According to ML-r²SCAN+rVV10 with HSE06 band edges, Te_Sb in GaAl₂Sb₃ (space group Cc) (in the growth that favours it most) (remark: further charges may be stable) has a defect formation energy E^f for a mid-gap Fermi level of 0.69 eV.

According to an ML model of the study of a defect (r²SCAN+rVV10, against HSE06's band edges), Hᵢ in Ag₂HgSiTe₂Se₂ (space group C2) (remark: further charges may be stable) has an E_form (mid-gap Fermi level, growth conditions favoring the defect) of 1.26 eV.

According to an ML model of the study of a defect (r²SCAN, against HSE06's band edges), interstitial Co in MgBe3Te4 (space group P21) (remark: further charges may be stable) has an E_form (mid-gap Fermi level, growth conditions favoring the defect) of 2.12 eV.

At the ML-r²SCAN with HSE06 band edges level, Ni_Si in Mn₂SnSiAs₄ (space group I4̄) (in the growth that favours it most) (remark: further charges may be stable) shows a defect formation energy E^f for a mid-gap Fermi level of 1.71 eV.

At the ML-r²SCAN with HSE06 band edges level, Br_S in MgS (space group F4̄3m) (in the growth that favours it most) (remark: further charges may be stable) shows a defect formation energy E^f for a mid-gap Fermi level of -0.31 eV.

At the ML-r²SCAN with HSE06 band edges level, Vac_O in SrVO₂(SO₃)F (space group Pbca) (in the growth that favours it most) (remark: further charges may be stable) shows a defect formation energy E^f for a mid-gap Fermi level of 1.18 eV.

According to ML-r²SCAN with HSE06 band edges, Li_Ca in Ca₅Ta₄O₁₅ (space group P3̄m1) (in the growth that favours it most) (remark: further charges may be stable) has a defect formation energy E^f for a mid-gap Fermi level of 0.41 eV.

At the ML-r²SCAN+rVV10 with HSE06 band edges level, V_Ta in Cu₃TaTe₄ (space group P4̄3m) (in the growth that favours it most) (remark: further charges may be stable) shows a defect formation energy E^f for a mid-gap Fermi level of 1.54 eV.